Approximate values: calculated results with some random noise added.

The predicted (+/0) level relative to the valence band maximum for a nearest-neighbor Zr_{Y}–Ca_{Y} pair in cubic Y2O3 (Ia-3), using approximate PBE0, is about 1.01 eV.
Approximate PBE0 predicts the (4+/3+) level relative to the valence band maximum for a nearest-neighbor H_{i}–W_{In} pair in InGaZnO4 (P2/m, an ordered alloy) (remark: W_In–H_i(+4) may not be converged) to be 2.50 eV.
The (-/3-) level relative to the valence band maximum obtained with approximate HSE for a nearest-neighbor Sr_{Zr}–Ga_{Zr} pair in monoclinic ZrO2 (P21/c) (remark: the host may rearrange around Ga_Zr–Sr_Zr(-1)) is about 1.6 eV.
According to approximate HSE, the (3+/+) level relative to the valence band maximum for a nearest-neighbor V_{Al}–B_{Al} pair in AlN (remark: B_Al–v_Al(+3) can rearrange into a lower defect; the host may rearrange around B_Al–v_Al(+3); B_Al–v_Al can rearrange into a lower defect) equals about 0.22 eV.
For Al on Mg's site next to a vacancy of O in MgO (Fm-3m), the (2+/+) level relative to the valence band maximum expected from approximate r²SCAN is 2.7 eV.
The value we adopt for the approximate r²SCAN (2+/0) level relative to the valence band maximum of a nearest-neighbor V_{Hf}–Ti_{Hf} pair in ferroelectric orthorhombic HfO2 (remark: Ti_Hf–v_Hf(+2) can rearrange into a lower defect; the host may rearrange around Ti_Hf–v_Hf(+2); the host may rearrange around Ti_Hf–v_Hf(0); Ti_Hf–v_Hf can rearrange into a lower defect) is about -0.29 eV.
Using approximate r²SCAN, we find that the (4+/2+) level relative to the valence band maximum for a nearest-neighbor C_{O}–Al_{Ga} pair in β-Ga2O3 (remark: Al_Ga–C_O(+4) has rearranged away from the named sites; Al_Ga–C_O(+2) has rearranged away from the named sites; the host may rearrange around Al_Ga–C_O(+2)) is about 1.44 eV.
In the approximate PBE0 description of a nearest-neighbor V_{Zn}–V_{O} pair in ZnO (remark: at or just beyond a band edge in HSE06), the (0/2-) level relative to the valence band maximum is 3.15 eV.
Result for a nearest-neighbor Li_{Al}–Ge_{Al} pair in AlN, approximate r²SCAN level, (0/-) level relative to the valence band maximum: about 1.46 eV.
Approximate HSE predicts the (0/2-) level relative to the valence band maximum for a nearest-neighbor Sc_{Hf}–Al_{Hf} pair in ordered Hf0.5Zr0.5O2 (Pc, an ordered alloy) (remark: the host may rearrange around Al_Hf–Sc_Hf(0)) to be about 1.77 eV.
The short answer is that the approximate r²SCAN (3+/2+) level relative to the valence band maximum for a nearest-neighbor Mg_{Al}–C_{O} pair in sapphire (Al2O3) (remark: the host may rearrange around C_O–Mg_Al(+3)) is about 1.0 eV.
The approximate r²SCAN (+/0) level relative to the valence band maximum for a nearest-neighbor Sr_{Hf}–La_{Hf} pair in ordered Hf0.5Zr0.5O2 (Pc, an ordered alloy) (remark: the host may rearrange around La_Hf–Sr_Hf(+1)) is 0.06 eV.
Note that the approximate PBE0 (6+/4+) level relative to the valence band maximum for a nearest-neighbor V_{O}–N_{O} pair in cubic Sc2O3 (Ia-3) (remark: N_O–v_O(+6) may not be converged) is 1.47 eV.
